Under ambient conditions, ZrZnSb has an ML-estimated Young's modulus of 137 gigapascals.

Take the ML-estimated Young's modulus of VNbTiTaZrC<sub>5</sub> to be 432 GPa.

Chapter 3 focuses on Ti<sub>0.84</sub>Y<sub>0.16</sub>O<sub>1.926</sub>, with an ML-estimated Young's modulus of 230 GPa.

The room-temperature ML-estimated Young modulus in Ni<sub>0.46</sub>Cu<sub>0.54</sub> is 180 GPa.